A machine-learned model estimated all of the following values to approximate the stated functional; they are not calculations or measurements. Some random noise has been added.

When Li2CO3(001) (zabuyelite structure) covered first with 0.62 ML of O and then with Rh(111) (remark: not checked against measurements) is treated with estimated r2SCAN, the work of separation is 0.1 J/m².
With the estimated HSE06 functional, the pair stabilization energy (energy saved by combining two neutral defects into a neutral complex) for a defect pair in ZrSiO4 with P occupying one O site next to the Cu_i defect works out to 4.0 eV.
Checked the estimated HSE06 neutral-state binding energy for the 1NN complex of an extra Pt atom between lattice sites with interstitial Ta in CaF2 (Fm-3m) and got 2.7 eV.
The estimated HSE06 binding energy for the first-neighbour pair formed by the F interstitial and an extra Na atom between lattice sites in Al2O3 (R-3c) (remark: all defects neutral) is about 5.3 eV.
The value we adopt for the estimated HSE06 binding energy (separated minus paired, all defects neutral) of substitutional B on the In site with Te at a site normally held by P as its nearest neighbour in InP (F-43m) is 0.5 eV.
The estimated HSE06 prediction for the defect-defect binding energy of Na occupying one Si site adjacent to Hf at a site normally held by Si in Si (remark: all defects neutral) is 2.8 eV.
For a single N interstitial and one Ni atom in place of a host Zn atom in adjacent positions in the zinc-blende ZnS lattice (remark: all defects neutral), estimated HSE06 gives the pair binding energy as 3.6 eV.
Going by estimated r2SCAN, the interfacial dopant segregation energy for the C-on-Si substitution at the boundary between Si(111) and a film of TiNi3 (remark: an idealized interface) should be about -0.59 eV.
